These calculated values have been blurred a little, so none is exact

At the approximate HSE06 level, Ag substituting for Zn next to Sn at a Zn site in wurtzite ZnO shows a defect-pair binding energy for Ag_Zn(-1) + Sn_Zn(+2) → Ag_Zn–Sn_Zn(+1) of 1.05 eV. According to approximate HSE06, aluminum in place of one silicon atom paired with substitutional carbon on the silicon sublattice in 4H-SiC has a binding energy (positive if they attract) (Al_Si(-1) + C_Si(0) → Al_Si–C_Si(-1)) of 0.17 eV. At the approximate HSE06 level, Al substituting for Hf paired with a Ti atom occupying a Hf site in monoclinic HfO2 (remark: the host may rearrange around Al_Hf–Ti_Hf(+1); the host may rearrange around Al_Hf(+1)) shows a complex binding energy, Al_Hf(+1) + Ti_Hf(0) → Al_Hf–Ti_Hf(+1) of 0.02 eV. According to approximate HSE06, the Si-on-Ga substitution in the first coordination shell of one In atom in place of a host Ga atom in wurtzite GaN (P63mc) has a binding energy (positive if they attract) (Fermi level at the conduction band's bottom) of 0.29 eV. At the approximate HSE06 level, a complex of one Zn atom in place of a host In atom and the Zr-on-In substitution at nearest-neighbour separation in bixbyite In2O3 shows an association energy for Zn_In(0) + Zr_In(+1) → Zn_In–Zr_In(+1) of -0.36 eV. According to approximate HSE06, substitutional Y on the Al sublattice beside substitutional Ti on the Al sublattice in wurtzite AlN (P63mc) has a binding energy when E_F lies at the valence band's top of -0.26 eV. At the approximate HSE06 level, Mg on Al's site next to a vacancy of Al in α-Al2O3 (remark: Mg_Al–v_Al(0) can rearrange into a lower defect; Mg_Al–v_Al can rearrange into a lower defect; the host may rearrange around v_Al(+1); v_Al can rearrange into a lower defect) shows an association energy for Mg_Al(-1) + v_Al(+1) → Mg_Al–v_Al(0) of 0.55 eV. At the approximate HSE06 level, a complex of one Sn atom in place of a host Si atom and interstitial Li at nearest-neighbour separation in c-Si shows a pair binding energy for a Fermi level at the valence band's top of 0.29 eV. At the approximate HSE06 level, C on O's site next to Ge on Ga's site in β-Ga2O3 (C2/m) shows a pair binding energy (C_O(0) + Ge_Ga(+1) → C_O–Ge_Ga(+1)) of 0.42 eV.